Properties predicted by machine learning for real and hypothetical materials

## a-SiO₂/(Dy,N)Ox/a-HfO₂ (Dy:N = 75:25 in the interlayer)
ML-r²SCAN results
remark: a learned potential made the glass; this method failed a lab check; the HfO2 is largely crystalline
threshold voltage shift: -0.401 V